Values estimated by a neural network for real and hypothetical materials.

Calculations on Tl₂Ag₂NpTe₄ [P4/mmm] with ML-r²SCAN+rVV10 yield a predicted Eg of 0.2 eV.
With ML-DFT-r2SCAN, we obtain for La₈Ge₅Te [I4̄] a predicted Eg of 0.0 eV.
With ML-r²SCAN+rVV10, we obtain for C7H13NO8 [P21] a compression modulus of 22 GPa.
With ML-r²SCAN+rVV10 with HSE06 band edges, we obtain for the cubic ScPd₃(100)/orthorhombic Rh₂S₃(100) interface, lattice match 2 (remark: this method failed a lab check) a ΦBn of 0.4 eV.
Calculations on Cd on Lu's site in Lu2MoO6 [P212121] (in the growth that favours it most) with ML-r²SCAN with HSE06 band edges (remark: further charges may be stable) yield a formation energy for EF in the middle of the band gap of 1.0 eV.
With ML-r²SCAN+rVV10 on a learned potential's paths, we obtain for Al vacancy migration in GaAlAs₂ [R3m] (ion charge: 3, path: the easiest) a barrier height for migration of 1.8 eV.
Calculations on Sc₆O₃(PO₄)₄ [C2] with ML-DFT-r2SCAN yield a total (electronic + ionic) dielectric constant of 13.
Calculations on Fe(110) on LaInO3(010) (orthorhombic perovskite structure) with ML-r²SCAN+rVV10 (remark: this method failed a lab check) yield a W_sep of 2.8 J/m^2.
With ML-DFT-HSE06, we obtain for Si₀.₉₂Sr₀.₀₈O₁.₉₂ glass (remark: a learned potential made the glass) a predicted band gap including tail states of 5.6 eV.
With ML-r²SCAN+rVV10, we obtain for Ge₅TeSe₄ [C2/m] a shear modulus of 44 GPa.
With ML-r²SCAN+rVV10 with HSE06 band edges, we obtain for the cubic GeTe(111)/rhombohedral RbHoSe₂(0001) heterojunction, lattice match 2 (remark: 4f levels left out) a barrier height for holes going from the film to the substrate of -0.1 eV.
With ML-DFT-r2SCAN, we obtain for the (0001) face of BaGe₂O₃ [R32] (from the bulk band edges) an E_vac − E_VBM of 3.5 eV.